ML-r2SCAN+rVV10 gives the (113) surface of Li2Zr3Al3In4Rh4 (P-4m2) a surface energy of 1.8 J/m².

ML-r²SCAN predicts that triclinic AgTa$_{12}$Mg$_8$NaO$_{40}$ (P-1) has a shear modulus of 74 GPa.

ML-r2SCAN+rVV10 gives the (111) surface plane of cubic SnAc$_3$C (Pm-3m) a work function of 3.0 eV.

ML-HSE06 gives the arsenic self-interstitial in monoclinic GaAl$_7$SbAs$_7$ (P2$_1$/c) (remark: further charges may be stable) a transition level above valence band (0/-1) of 0.9 eV.

ML-r2SCAN+rVV10 with HSE06 band edges predicts that an orthorhombic Ag$_3$Sn(100)/cubic K$_2$SiF$_6$(111) stack (remark: this method failed a lab check) has an electron barrier of 4.6 eV.

ML-r²SCAN gives amorphous Zr23Cu33Al24Ta20 (remark: a learned potential made the glass; the modulus is about 15% above a fully relaxed glass's) a Young's modulus of 114 GPa.

ML-r²SCAN predicts that tetragonal Ag$_5$Mg$_4$Si (P4/mmm) has a predicted band gap of 0.0 eV.

ML-r2SCAN+U predicts that Li3Sn5O10 (Pmn21) has a bulk modulus of 86 GPa.

ML-r²SCAN predicts that amorphous Al70B16Ti14 (remark: a learned potential made the glass) has a density of 3.4 g/cm³.

ML-r2SCAN+rVV10 predicts that SrGa2Br8 (C2/m) has a hole mass of 4 m_e.

ML-r2SCAN+rVV10 with HSE06 band edges predicts that a body-centered tetragonal In(001)/orthorhombic Si$_2$N$_2$O(100) stack (remark: this method failed a lab check) has an electron barrier of 3.7 eV.

ML-r2SCAN with HSE06 band edges predicts that the V$_3$Ir/Si(001) interface, with interfacial Mg (remark: this method failed a lab check) has an electron barrier of 0.5 eV.